Learned estimates of DFT results for known or invented materials.

When Cu2AlPb in P-6m2 is calculated with ML-r2SCAN meta-GGA, the cohesive energy with spin-orbit coupling is 3.24 eV/atom.